Surrogate-model predictions

compound, method, remark, result
TiSi₂(021) [Cmcm] on cubic NbN(100), estimated r2SCAN+rVV10, -, separation work 1.8 J/m2
hexagonal Ta₄AlC₃(0001) on trigonal HfS₂(0001), estimated r2SCAN+rVV10, this method failed a lab check: work of separation, separation work 1.7 J/m2
Y(0001) on B-ended ScB2(11−21) (aluminium diboride structure), estimated r2SCAN+rVV10, "this method has passed no lab check, and failed one on pairs that react", ideal work of separation (W_sep) 3.9 J/m2
cubic Pd(100) on tetragonal InGaSb₂(100) [zincblende (110)], estimated r2SCAN+rVV10, this method failed a lab check: work of separation, separation work 2.9 J/m2
hexagonal Ti₂InN(101̄0) on cubic TmIn₃(100), estimated r2SCAN+rVV10, -, separation work 1.6 J/m2
P42/mnm GeO2(100) on Fm-3m RbH(100), estimated r2SCAN+rVV10, -, separation work 0.5 J/m2
trigonal Ti₂O(0001) on trigonal Mg₄Nb₂O₉(0001), estimated r2SCAN+rVV10, this method failed a lab check: work of separation, separation work 3.1 J/m2
hexagonal Pd₂Ge(112̄1) on tetragonal AgGaTe₂(110), estimated r2SCAN+rVV10, this method failed a lab check: work of separation, separation work 1.1 J/m2
trigonal Se(101̄0) on trigonal CaSb₂O₆(112̄0), estimated r2SCAN+rVV10, -, separation work 0.3 J/m2
hexagonal Mg(101̄1) on rhombohedral ZnSnF₆(011̄2), estimated r2SCAN+rVV10, this method failed a lab check: work of separation, separation work 3.3 J/m2
monoclinic Ni₃Sn₄(201̄) on trigonal Co₂AlSi₂(0001), estimated r2SCAN+rVV10, -, separation work 2.6 J/m2
orthorhombic ZrSi(001) on orthorhombic Cr₃C₂(001), estimated r2SCAN+rVV10, -, separation work 3.7 J/m2
cubic NdCd(110) on cubic MgCu₂(100), estimated r2SCAN+rVV10, -, separation work 2.1 J/m2
tetragonal AlInAs₂(112) [zincblende (110)] on cubic Mg₃P₂(110), estimated r2SCAN+rVV10, -, separation work 1.6 J/m2
cubic MgAu(110) on monoclinic Sc₂Si₂O₇(010), estimated r2SCAN+rVV10, this method failed a lab check: work of separation, separation work 1.3 J/m2
P-3m1 ZrTe2(0001) on Fd-3m LaRh2(111), estimated r2SCAN+rVV10, -, separation work 1.6 J/m2